Estimated by a model fitted to DFT

compound & functional & remark & work of separation [J/m²] \\
\hline
Fm-3m Co2MnAl(100) on Pm-3m VTc(110) & surrogate r²SCAN+rVV10 & - & 5 \\
zirconium disilicide (001) on a HoMg(110) substrate & surrogate r²SCAN+rVV10 & - & 2.5 \\
tungsten disilicide (001) on a HfRu(100) substrate & surrogate r²SCAN+rVV10 & - & 5.6 \\
Imm2 Cu2SnTe3(121) on P4/mmm FePt(101) & surrogate r²SCAN+rVV10 & - & 1.9 \\
hexagonal niobium nitride (10-10) on an YGe3(001) substrate & surrogate r²SCAN+rVV10 & - & 1.5 \\
hexagonal carbon(0001) on a silica(101) [I-42d] substrate & surrogate r²SCAN+rVV10 & this method failed a lab check: work of separation & 0.2 \\
MgPd(100) on a bismuth oxyfluoride (001) substrate & surrogate r²SCAN+rVV10 & this method failed a lab check: work of separation & 1 \\
Fm-3m Rh(100) on Pmmn Ag3Sn(001) & surrogate r²SCAN+rVV10 & - & 3.2 \\
titanium monoxide (20-1) on a strontium hafnate (010) substrate & surrogate r²SCAN+rVV10 & this method failed a lab check: work of separation & 2.3 \\
CoSn(10-10) on an indium(I) iodide (111) substrate & surrogate r²SCAN+rVV10 & this method failed a lab check: work of separation & 1.2 \\
P4/mmm FePt(100) on P21/c As2S3(010) & surrogate r²SCAN+rVV10 & this method failed a lab check: work of separation & 2.3 \\
copper(II) sulfide (0001) on a rhombohedral gallium oxide (0001) substrate & surrogate r²SCAN+rVV10 & this method failed a lab check: work of separation & 1 \\
bismuth oxytelluride (101) on a magnesium dititanate (001) substrate & surrogate r²SCAN+rVV10 & - & 0.6 \\
CuAu(110) on a FeAl6(100) substrate & surrogate r²SCAN+rVV10 & - & 2.9 \\
hexagonal cadmium selenide (10-10) on a MgAl2C2(10-11) substrate & surrogate r²SCAN+rVV10 & - & 0.7 \\
titanium diantimonide (112) on a platinum ditelluride (0001) substrate & surrogate r²SCAN+rVV10 & - & 0.7 \\
zirconium carbide (100) on a rubidium hexachloroplumbate (100) substrate & surrogate r²SCAN+rVV10 & this method failed a lab check: work of separation & 0.4 \\
Pm-3m PdCu3(110) on P2/c LuTaO4(010) & surrogate r²SCAN+rVV10 & this method failed a lab check: work of separation & 0.9 \\
rhenium diboride (11−20) covered by palladium(111) & surrogate r²SCAN+rVV10 & this method has passed no lab check, and failed one on pairs that react & 4.6 \\
tantalum diarsenide (20-1) on a tantalum phosphide (001) substrate & surrogate r²SCAN+rVV10 & - & 4.1 \\
Ta6S(001) on a pentatungsten trisilicide (101) substrate & surrogate r²SCAN+rVV10 & - & 5.1 \\
niobium monoboride (111) covered by tantalum(110) & surrogate r²SCAN+rVV10 & this method has passed no lab check, and failed one on pairs that react & 5 \\
Pd(111) on Ta2C(0001) (anti-CdI2 structure) & surrogate r²SCAN+rVV10 & this method has passed no lab check, and failed one on pairs that react & 5.6 \\
ScPtSb(100) on a SiC2N4(100) substrate & surrogate r²SCAN+rVV10 & - & 1.8 \\